These calculated values have been blurred a little, so none is exact.

According to approximate r²SCAN+rVV10 with HSE06 band edges, the CBO (Mo<sub>0.75</sub>W<sub>0.25</sub>S<sub>2</sub> relative to PtSeTe) for a vertical Mo<sub>x</sub>W<sub>1−x</sub>S<sub>2</sub> (x = 0.75)/PtSeTe heterostructure of monolayers equals -0.59 eV.
When a Σ11(113) grain boundary in Ir with S for its roomy atom is treated with approximate r²SCAN (VASP, on a learned potential's structure, mesh ang: 32), the segregation energy normalized by the number of defects is -1.14 eV.
Using approximate HSE06 hybrid DFT, we find that the binding energy (neutral pair from neutral constituents, energy cost of separating the pair) for a substitutional Zn impurity at the In site paired with interstitial F (Zn<sub>In</sub>–F<sub>i</sub>) in cubic diindium trioxide (remark: Zn_In–F_i(0) can rearrange into a lower defect; the host may rearrange around Zn_In–F_i(0); Zn_In–F_i can rearrange into a lower defect; F_i can rearrange into a lower defect) is 0.7 eV.
Question: For a substitutional F impurity at the C site paired with a Si-on-C antisite defect (F<sub>C</sub>–Si<sub>C</sub>) in 4H-carborundum, what is the lowest energy found at a separation of 4.35 Å relative to the nearest-neighbor pair (charge state +3) in approximate r2SCAN meta-GGA? Answer: about 0.31 eV.
With the approximate r²SCAN+rVV10 functional, the unrelaxed separation energy per unit area for 1L PdSe<sub>2</sub>/Os (10-10) (remark: the sheet didn't stay whole) works out to 5.09 J/m^2.
Approximate r2SCAN meta-GGA puts the energy of the impurity replacing Ga in the third atomic layer of GaN with respect to the main interface site for B substituting for Al or Ga at the Al<sub>0.25</sub>Ga<sub>0.75</sub>N/GaN(0001) interface (areal density 2.85 × 10¹⁴ cm⁻²) at 0.05 eV.
For a system consisting of a substitutional As dopant paired with a substitutional Zn dopant (As<sub>Si</sub>–Zn<sub>Si</sub>) in diamond cubic elemental silicon, the approximate HSE06 hybrid DFT (1+/0) donor level above the valence band is -0.2 eV.
When a substitutional Sn impurity at the Si site (Sn<sub>Si</sub>) in β-trisilicon tetranitride is treated with approximate HSE06 hybrid DFT, the metastable (1-/2-) double acceptor level above the valence band is about 3.4 eV.
For reference, the approximate dielectric-dependent hybrid + spin-orbit coupling VBO (β-Ga<sub>2</sub>O<sub>3</sub> relative to β-Al<sub>0.25</sub>Ga<sub>1.75</sub>O<sub>3</sub>) for the β-Ga<sub>2</sub>O<sub>3</sub>/β-(Al<sub>x</sub>Ga<sub>1−x</sub>)<sub>2</sub>O<sub>3</sub> (x = 0.125) heterojunction, coherently strained to (010)-oriented β-Al<sub>1.25</sub>Ga<sub>0.75</sub>O<sub>3</sub> (remark: this method failed a lab check: barrier for holes) is -0.01 eV.
For Ga migration by the vacancy mechanism in AlN (P63mc, wurtzite, on Al's site, paired with a vacancy of Al, charge -3), the 3D migration energy E<sub>m</sub> (upper bound) at the approximate r2SCAN meta-GGA level of theory is about 2.31 eV.
